# Predictions of a model fitted to DFT for known or invented materials (not simulated directly)

We ran ML-r²SCAN on MnIrGa in Pm and found that its bulk modulus is 164 GPa.

We ran ML-r²SCAN with HSE06 band edges on the cadmium telluride (001)/Zr3Ga2 interface (remark: this method failed a lab check) and found that its electron barrier is 0.39 eV.

When Fm-3m Rh2P(110) on P4/mbm Mo3B2(201), fit 4 is calculated with ML-r²SCAN+rVV10 (remark: this method failed a lab check), the work of separation is 3.97 J/m².

We ran ML-r²SCAN+rVV10 on a-Si0.891C0.109:H (8 at.% H, ρ = 2.440 g/cm³) (remark: a learned potential made the glass) and found that its Young's modulus is 128 GPa.

We ran ML-r²SCAN and r²SCAN+rVV10 on ScCoGeS4 in R3m and found that its static dielectric constant is 24.0.

We ran ML-r²SCAN on amorphous Ge56Y31Mg13 oxide (remark: a learned potential made the glass) and found that its predicted gap with tail states is 3.81 eV.

When Pd8SiSb2 in C2/m is calculated with ML-r²SCAN, the resistivity at 300 K is 18.0 μΩ cm.

When the titanium aluminide (101)/hafnium silicate (101) interface is calculated with ML-r²SCAN+rVV10 (remark: this method failed a lab check), the work of separation is 1.59 J/m².

When a-Bi-Si-O (cation ratio Bi:Si = 60:40) is calculated with ML-r²SCAN+rVV10 (remark: a learned potential made the glass), the formation energy is -2.06 eV/atom.

We ran ML-r²SCAN on Ni2Sn2P8Pd3 in Pa-3 and found that its formation energy is -0.32 eV per atom.

We ran ML-r²SCAN with HSE06's shift on a-Nb-Al-Te-O (cation ratio Nb:Al:Te = 66:31:3) (remark: a learned potential made the glass; this method failed a lab check) and found that its predicted Tauc gap is 4.24 eV.

We ran ML-r²SCAN on Mg9In4(0 0 1) surface in I4/m and found that its surface energy is 0.63 J/m².

We ran ML-r²SCAN on dilute-limit Ir incorporation in Zr in P6_3/mmc and found that its heat of solution from its element is -0.59 eV.

When NiAl2Se in Pnma is calculated with ML-r²SCAN, the formation energy is -0.51 eV per atom.

We ran ML-r²SCAN on Co3PdSb4 in P6_3/m and found that its plasma frequency is 2.87 eV.

We ran ML-r²SCAN on Y2Mg2CuAg4 in P-3m1 and found that its bulk modulus is 72 GPa.

When half-Heusler LiAuSb is calculated with ML-r²SCAN, the resistivity at 300 K is 20.2 μΩ cm.

When Ga8Al in P-1 is calculated with ML-r²SCAN, the plasma frequency is 9.44 eV.

We ran ML-HSE06 on LuZn3N3 in P6_3/mmc (remark: without LO-TO splitting) and found that its highest zone-center phonon frequency is 658 cm⁻¹.

When Tm2O2(O2) in C2/m is calculated with ML-r²SCAN (remark: without LO-TO splitting), the highest zone-center phonon frequency is 902 cm⁻¹.

We ran ML-DD-RSH-CAM on a Na atom occupying a Mg lattice site (Na(Mg)) in Mg2VN3 in Cmc2_1 (remark: further charges may be stable) and found that its transition level above valence band (0/-1) is 0.86 eV.

We ran ML-r²SCAN on Cu3Zn4Pt in Pbam and found that its plasma frequency is 7.29 eV.

We ran ML-r²SCAN on Sc2Se2O7(3 3 1) surface in Fd-3m and found that its ionization potential is 5.98 eV.

We ran ML-r²SCAN+rVV10 on the neutral Te vacancy (VTe) in OsAsTe in P2_1/c (at the Te-rich extreme) and found that its formation energy is 4.58 eV.